Output of a DFT surrogate for materials that may not exist

ML-r2SCAN meta-GGA gives Pd5MnTi4 (P4/mmm) a predicted band gap of 0.00 eV. ML-r2SCAN meta-GGA gives Al5Cu2InNi2 (P4/mmm) a predicted band gap of 0.00 eV. ML-r2SCAN meta-GGA gives Sb9B (P63/mmc) a predicted band gap of 0.00 eV. ML-r2SCAN+rVV10 gives Y20As3P2Se15 (P63mc) a predicted band gap of 0.00 eV. ML-r2SCAN+U gives CrV2O4 (Imma) a predicted band gap of 0.67 eV. ML-r2SCAN meta-GGA predicts that Mo5N4 (R3m) has a predicted band gap of 0.00 eV. ML-r2SCAN+rVV10 predicts that AuRb2Br7 (I4/mmm) has a predicted band gap of 1.09 eV. ML-r2SCAN meta-GGA predicts that Na2Ga5Si6Rh5 (Pnma) has a predicted band gap of 0.00 eV. ML-r2SCAN meta-GGA gives TaMnRuGa (F-43m) a predicted band gap of 0.00 eV. ML-DFT (PBEsol) predicts that Zn2Ni6B (Fm-3m) has a predicted band gap of 0.00 eV. ML-r2SCAN meta-GGA gives CoCu6Ba12 (Im-3) a predicted band gap of 0.00 eV. ML-r2SCAN meta-GGA gives Zn2Ir2Na (P321) a predicted band gap of 0.00 eV.